Calculated results with some random noise added

crystal & space group & case & method & remark & result \\
\hline
zircon-type hafnium(IV) silicate & - & tantalum diffusing interstitially, q=+5 & approximate DFT-r2SCAN & - & migration barrier along [0 0 1] 1.17 eV \\
zinc-blende boron nitride & - & helium diffusing interstitially, q=0 & approximate DFT-r2SCAN & - & E$_m$ (3D) 2.48 eV \\
Cu2O & Pn-3m & He migration by the interstitial mechanism, cuprite, charge 0 & approximate DFT-HSE06 & - & E$_m$ (3D) 0.17 eV \\
zircon-type ZrSiO$_4$ & - & chlorine–vacancy pair moving on the oxygen sublattice, q=+3 & approximate DFT-r2SCAN & - & E$_m$ (3D) 3.01 eV \\
gallium monoarsenide (GaAs) & - & antimony diffusing interstitially, q=+1 & approximate DFT-HSE06 & - & E$_m$ (3D) 1.03 eV \\
gallium mononitride (GaN) & - & aluminum diffusing interstitially, q=+3 & approximate DFT-r2SCAN & - & migration energy barrier E$_m$ parallel to the (0 0 1) plane 1.7 eV \\
ZnO & P63mc & Cr migration by the interstitial mechanism, wurtzite, charge +3, unpaired electrons: 3 & approximate DFT-HSE06 & - & migration energy barrier E$_m$ parallel to the (0 0 1) plane 0.96 eV \\
3C-carborundum & - & chlorine diffusing interstitially, q=+1 & approximate DFT-r2SCAN & - & E$_m$ (3D) 1.71 eV \\
Sc2O3 & Ia-3 & Pd migration by the interstitial mechanism, bixbyite, charge +2, unpaired electrons: 2 & approximate DFT-HSE06 & If the spin changes on the way, to 0 unpaired electrons, the barrier in r2SCAN could be as low as 1.37 eV; If the spin changes on the way, to 0 unpaired electrons, the barrier in HSE06 could be as low as 1.28 eV & E$_m$ (3D) 1.78 eV \\
SrTiO3 & I4/mcm & Sn migration by the interstitial mechanism, tetragonal, charge +4 & approximate DFT-r2SCAN & - & E$_m$ (3D) 2.07 eV \\
bulk 2H-tungsten(IV) selenide & - & magnesium diffusing interstitially, q=+2 & approximate DFT-r2SCAN & - & migration energy barrier E$_m$ parallel to the (0 0 1) plane 0.7 eV \\
magnesium monoxide (MgO) & - & sodium–vacancy pair moving on the magnesium sublattice, q=-3 & approximate DFT-r2SCAN & The guest and the vacancy have formal charges of one sign, so they may repel, and be kept together only by the definition & E$_m$ (3D) 1.44 eV \\
elemental ruthenium (Ru) & - & tungsten–vacancy pair moving on the ruthenium sublattice & approximate DFT-r2SCAN & - & E$_m$ (3D) 2.38 eV \\
GeO2 & P3121 & Sb migration by the interstitial mechanism, α-quartz, charge +3 & approximate DFT-r2SCAN & - & migration barrier along [0 0 1] 0.9 eV \\
β-gallia & - & germanium diffusing interstitially, q=+4 & approximate DFT-r2SCAN & In r2SCAN a form with the displaced host atom further from the guest, or the host further rearranged, lies up to 0.1 eV below the lowest compact form & migration barrier along [0 0 1] 1.18 eV \\
ordered zinc-blende SiGe & - & tin diffusing interstitially, q=0 & approximate DFT-r2SCAN & - & E$_m$ (3D) 1.66 eV \\
InGaZnO4 & P2/m & Fe migration by the interstitial mechanism, ordered crystalline, charge +3, unpaired electrons: 5 & approximate DFT-r2SCAN & - & migration barrier along [0 1 0] 1.74 eV \\
aluminium nitride (AlN) & - & oxygen diffusing interstitially, q=-2 & approximate DFT-r2SCAN & - & migration energy barrier E$_m$ parallel to the (0 0 1) plane 1.49 eV \\
rhombohedral yttrium oxide fluoride & - & nickel diffusing interstitially, q=+2, unpaired electrons: 2 & approximate DFT-r2SCAN & In r2SCAN the search met a form with two or more host atoms on other elements' sites, 2.5 eV under the path's top & migration energy barrier E$_m$ parallel to the (0 0 1) plane 2.78 eV \\
anatase titanium(IV) oxide & - & tin–vacancy pair moving on the titanium sublattice, q=-4 & approximate DFT-r2SCAN & The r2SCAN search in 96 sites also met a path whose top is at only about 2.1 eV & E$_m$ (3D) 2.66 eV \\
tetragonal tin(II) oxide & - & palladium diffusing interstitially, q=0 & approximate DFT-HSE06 & - & migration energy barrier E$_m$ parallel to the (0 0 1) plane 0.58 eV \\
monoclinic zirconium oxide & - & hafnium diffusing interstitially, q=+4 & approximate DFT-r2SCAN & - & migration barrier along [1 0 0] 2.18 eV \\
indium monophosphide (InP) & - & germanium diffusing interstitially, q=+2 & approximate DFT-HSE06 & - & E$_m$ (3D) 1.26 eV \\
aluminium arsenide (AlAs) & - & tantalum diffusing interstitially, q=0, unpaired electrons: 1 & approximate DFT-r2SCAN & The search reached its limit of time before it had tried every likely hop, so a lower path is likelier than usual; If the spin changes on the way, to 3 unpaired electrons, the barrier in r2SCAN could be as low as 2.01 eV & E$_m$ (3D) 2.51 eV \\
rock-salt titanium(IV) carbide & - & hydrogen diffusing interstitially & approximate DFT-r2SCAN & - & E$_m$ (3D) 1.06 eV \\
gallium monophosphide (GaP) & - & arsenic–vacancy pair moving on the phosphorus sublattice, q=+1 & approximate DFT-r2SCAN & - & E$_m$ (3D) 2.73 eV \\
zinc monoselenide (ZnSe) & - & copper–vacancy pair moving on the zinc sublattice, q=-3 & approximate DFT-HSE06 & The guest and the vacancy have formal charges of one sign, so they may repel, and be kept together only by the definition & E$_m$ (3D) 1.05 eV \\
gallium(III) antimonide (GaSb) & - & hafnium diffusing interstitially, q=+1, unpaired electrons: 3 & approximate DFT-r2SCAN & If the spin changes on the way, to 1 unpaired electrons, the barrier in r2SCAN could be as low as 1.19 eV & E$_m$ (3D) 1.16 eV \\
corundum aluminium oxide & - & fluorine–vacancy pair moving on the oxygen sublattice, q=+1 & approximate DFT-r2SCAN & At the highest saddle the closed shell isn't the lowest electronic state & E$_m$ (3D) 4.37 eV \\
bixbyite indium sesquioxide & - & vanadium diffusing interstitially, q=+5 & approximate DFT-HSE06 & - & E$_m$ (3D) 1.45 eV \\